Estimated by a model fitted to DFT

Calculations on Sm2O2Se(01-11) covered by VIr3(110) with estimated r2SCAN+rVV10 (remark: this method failed a lab check: work of separation) yield a work of separation (WoS) of 1.97 J m-2.

With estimated r2SCAN+rVV10, we obtain for Im-3m Na(110) on Cmcm Sr3Sn2O7(100) (remark: this method failed a lab check: work of separation) a work of separation (WoS) of 0.51 J m-2.

Calculations on YPO4(100) covered by ZrTe2(0001) with estimated r2SCAN+rVV10 (remark: this method failed a lab check: work of separation) yield a work of separation (WoS) of 0.29 J m-2.

Calculations on ThNi2(10-11) covered by YGe3(001) with estimated r2SCAN+rVV10 yield a work of separation (WoS) of 2.78 J m-2.

Calculations on Zn(0001) covered by SiTe2(0001) with estimated r2SCAN+rVV10 yield a work of separation (WoS) of 0.64 J m-2.

With estimated r2SCAN+rVV10, we obtain for P63/mmc Hf(10-10) on P63/mmc WB2(0001) a work of separation (WoS) of 6.34 J m-2.

Calculations on InTe(111) covered by hexagonal C(0001) with estimated r2SCAN+rVV10 yield a work of separation (WoS) of 0.3 J m-2.

Calculations on Pm-3n Mo3Ge(110) on R-3c Ga2O3(01-12) with estimated r2SCAN+rVV10 (remark: this method failed a lab check: work of separation) yield a work of separation (WoS) of 2.6 J m-2.

Calculations on ZrTe3(001) covered by NbO(100) with estimated r2SCAN+rVV10 yield a work of separation (WoS) of 1.92 J m-2.

With estimated r2SCAN+rVV10, we obtain for PdGe(111) covered by ZrN(100) a work of separation (WoS) of 2.04 J m-2.

Calculations on TmMg(100) covered by Li(100) with estimated r2SCAN+rVV10 yield a work of separation (WoS) of 1.46 J m-2.

Calculations on SrO(100) covered by PtIn2(110) with estimated r2SCAN+rVV10 (remark: this method failed a lab check: work of separation) yield a work of separation (WoS) of 0.68 J m-2.

With estimated r2SCAN+rVV10, we obtain for PtF4(010) covered by trigonal SiO2(10-10) a work of separation (WoS) of 2.51 J m-2.

Calculations on HgI2(001) covered by SrCaSn(100) with estimated r2SCAN+rVV10 yield a work of separation (WoS) of 1.43 J m-2.

With estimated r2SCAN+rVV10, we obtain for RuB2(110) (ruthenium diboride structure) covered by NiAl(110) (remark: this method has passed no lab check, and failed one on pairs that react) an interfacial cleavage energy of 3.49 J m-2.

Calculations on Hf3Si2(100) covered by FePt(101) with estimated r2SCAN+rVV10 yield a work of separation (WoS) of 3.74 J m-2.